Estimates for ideal, clean interfaces

estimated r2SCAN+rVV10 gives Fe (110) bonded to α-silicon nitride-type Si3N4 (10−10) (remark: this method failed its lab check) a work of interfacial separation per unit area of 2.72 J m-2.

estimated r2SCAN+rVV10 predicts that Bi3Se4 (0001) deposited on BaH2 (100) (remark: this method failed a lab check: work of separation) has an interface separation energy of 0.75 J m-2.

estimated r2SCAN+rVV10 predicts that YB4 (110) deposited on bcc W (110) has an interface separation energy of 4.47 J m-2.

estimated r2SCAN+rVV10 predicts that SrRuO3 (010) deposited on XeF4 (10-2) (remark: this method failed a lab check: work of separation) has an interface separation energy of 1.87 J m-2.

estimated r2SCAN+rVV10 gives NbB (111) deposited on In (101) an interface separation energy of 2.4 J m-2.

estimated r2SCAN+rVV10 predicts that TiGa3 (112) deposited on GaP (110) (remark: this method failed a lab check: work of separation) has an interface separation energy of 1.47 J m-2.

estimated r2SCAN+rVV10 predicts that VRh3 (100) deposited on FePt (100) has an interface separation energy of 5.33 J m-2.

estimated r2SCAN+rVV10 predicts that TiAl3 (101) deposited on Nb5Se4 (100) has an interface separation energy of 1.27 J m-2.

estimated r2SCAN+rVV10 predicts that Nd (0001) deposited on YCu5 (0001) has an interface separation energy of 2.55 J m-2.

estimated r2SCAN+rVV10 gives LiO (10-12) deposited on Te (10-10) an interface separation energy of 0.55 J m-2.

estimated r2SCAN+rVV10 gives orthorhombic CsPbBr3 (010) deposited on ScF3 (100) an interface separation energy of 0.59 J m-2.

estimated r2SCAN+rVV10 gives Pm-3m TbZn(100) on R-3m PtCoO2(01-12) an interface separation energy of 3.91 J m-2.